Estimated by a model fitted to DFT

## cubic TiW(110) [bcc (110)]/orthorhombic InOF(011) interface
estimated r2SCAN+rVV10 results
remark: this method failed a lab check: work of separation
work of separation: 3.31 J/m²

## hexagonal Cd(0001)/tetragonal MoB(001) interface
estimated r2SCAN+rVV10 results
work of separation: 1.9 J/m²

## Ni(001) on AlF3(01−12) (rhombohedral trifluoride structure)
estimated r2SCAN+rVV10 results
remark: this method failed a lab check: a work of adhesion's change between two substrates
work of separation: 0.49 J/m²

## tetragonal MoSi2(001)/cubic InAs(110) interface
estimated r2SCAN+rVV10 results
remark: this method failed a lab check: work of separation
work of separation: 1.34 J/m²

## tetragonal W2B(211)/cubic SrMg(110) interface
estimated r2SCAN+rVV10 results
work of separation: 2.53 J/m²

## tetragonal NbTe4(110)/cubic CsPbF3(110) interface
estimated r2SCAN+rVV10 results
remark: this method failed a lab check: work of separation
work of separation: 0.24 J/m²

## rhombohedral Sb(0001)/body-centered cubic K(100) interface
estimated r2SCAN+rVV10 results
work of separation: 0.65 J/m²

## monoclinic La2SiO5(010)/trigonal Li2ZrF6(10-11) interface
estimated r2SCAN+rVV10 results
work of separation: 0.9 J/m²

## Pm-3n V3Si(100) on Fm-3m Pt(110)
estimated r2SCAN+rVV10 results
work of separation: 5.94 J/m²

## W5Si3-type V5Si3(101)/tetragonal CuInSe2(101) interface
estimated r2SCAN+rVV10 results
remark: this method failed a lab check: work of separation
work of separation: 2.43 J/m²

## Fm-3m YN(100) on Pm-3m Sr3BiN(100)
estimated r2SCAN+rVV10 results
work of separation: 0.7 J/m²

## body-centered cubic Ta(110)/hexagonal WN(10-10) interface
estimated r2SCAN+rVV10 results
work of separation: 4.09 J/m²

## orthorhombic Ta5B6(010)/hexagonal K3Bi(0001) interface
estimated r2SCAN+rVV10 results
remark: this method failed a lab check: work of separation
work of separation: 0.91 J/m²

## Sb(0001) on top of BeO(10−10) (wurtzite type)
estimated r2SCAN+rVV10 results
remark: this method failed a lab check: a work of adhesion's change between two substrates
work of separation: 0.28 J/m²

## hexagonal C(0001)/rhombohedral KNdTe2(0001) interface
estimated r2SCAN+rVV10 results
remark: this method failed a lab check: work of separation
work of separation: 0.24 J/m²

## pyrite-type PdAs2(111)/hexagonal TiB2(10-11) interface
estimated r2SCAN+rVV10 results
work of separation: 2.49 J/m²

## monoclinic SrBi2O4(100)/cubic Si(110) interface
estimated r2SCAN+rVV10 results
work of separation: 0.62 J/m²

## cubic ScPd3(111)/CsCl-type VTc(111) interface
estimated r2SCAN+rVV10 results
work of separation: 3.59 J/m²

## face-centered cubic Al(111)/cubic AlP(111)B interface
estimated r2SCAN+rVV10 results
remark: this method failed a lab check: work of separation
work of separation: 1.01 J/m²

## FeB-type ZrGe(010)/cubic Pd16S7(110) interface
estimated r2SCAN+rVV10 results
work of separation: 3.26 J/m²

## Mg(0001) on top of Mo2N(101) (anti-anatase type)
estimated r2SCAN+rVV10 results
remark: this method has passed no lab check, and failed one on pairs that react
work of separation: 2.52 J/m²

## cubic LaH2(111)/B1 MgO(100) interface
estimated r2SCAN+rVV10 results
remark: this method failed a lab check: work of separation
work of separation: 0.42 J/m²

## trigonal Sb2Te(0001)/413 MAX phase AlTi4N3(0001) interface
estimated r2SCAN+rVV10 results
work of separation: 2.57 J/m²

## orthorhombic Ta3S2(010)/trigonal SrMg2Bi2(10-11) interface
estimated r2SCAN+rVV10 results
remark: this method failed a lab check: work of separation
work of separation: 0.56 J/m²